At the ML-DFT (r2SCAN) level, a (100)-oriented surface of SrZnV₂O₇ [P1̄] (from the bulk band edges) shows a VBM depth below vacuum of 7.55 eV.

According to ML-hybrid DFT (HSE06), a (101)-oriented surface of YAlSe₃ [Pm] (from the bulk band edges) has a VBM depth below vacuum of 6.18 eV.

According to ML-hybrid DFT (HSE06), the (001) surface of CrTaF6 [I4/mmm] (from the bulk band edges) has a VBM depth below vacuum of 5.19 eV.

At the ML-hybrid DFT (HSE06) level, a (010)-oriented surface of FeBrCl₂ [Imma] (from the bulk band edges) shows a VBM depth below vacuum of 7.87 eV.